## RuMnMg2N4 [C2/m]
ML-r2SCAN results
universal anisotropy index A^U: 0.250

## BaSmCaO3Cl [Cmmm]
ML-r2SCAN results
max. phonon frequency: 606 cm⁻¹

## Ca3Au3Al8 [C2/m]
ML-r2SCAN results
elastic tensor component C44: 53.3 GPa

## MgTa2O6 [P42/mnm]
ML-r2SCAN results
mean atomic volume: 11.5 Å^3/atom